# Estimates from a network trained on simulations for possibly hypothetical materials (not first-principles results)

ML-r²SCAN with HSE06 band edges run on BaHfSe3 in P63cm, F on Se's site, in the growth that favours it most (remark: further charges may be stable) finished: defect formation energy at mid-gap = -0.12 eV
an ML model of a learned potential run on a-Si₂₉.₉Ti₅.₃Y₂.₆O₃₇.₉N₂₄.₃ finished: mass density (ρ) = 2.96 g/cm^3
ML-r2SCAN run on amorphous SiO₂/HfO₂ with a mixed-oxide dipole layer (75% Yb, 25% Ge) (remark: a learned potential made the glass; this method failed a lab check; the HfO2 is largely crystalline) finished: change in threshold voltage = -0.212 V
ML-r2SCAN run on Sr₂YCu₂RuO₈ in P4/mmm finished: bulk modulus B0 = 150 GPa
ML-r²SCAN+rVV10 run on Ag₂SnTe₃ in Imm2, neutral V_Te, tellurium-rich environment finished: E_form = 1.12 eV
ML-HSE06 run on Li₃MnPdO₆ in C2 finished: estimated band gap = 0.97 eV
ML-r²SCAN with HSE06 band edges run on Ca₃NiO₄ in Cmmm, Cl_O, at the defect's most favorable μ limit (remark: further charges may be stable) finished: defect formation energy at mid-gap = 1.97 eV
ML-HSE06 + spin-orbit coupling run on Si0.75Ge0.25/Zn0.8125Cd0.1875Se on Si0.75Ge0.25(110) (remark: this method failed a lab check) finished: barrier height for electrons going from the first layer to the second layer = 0.07 eV
ML-HSE06 run on GdLaGaAlO₆ in P-1 finished: high-frequency relative permittivity = 4.10
ML-r2SCAN run on Ba₈Al₃V₂GeRu in P4/mmm finished: formation energy = -0.14 eV/atom
ML-r²SCAN on a learned potential's paths run on Cu₄CdMgSn₂S₈ in P-42m, migration of the Cu vacancy, ion charge: 1, path: the easiest finished: migration barrier = 1.04 eV
ML-r²SCAN+rVV10 run on PtTe/monolayer WSSe (S side down) junction finished: unrelaxed W_sep = 0.33 J/m2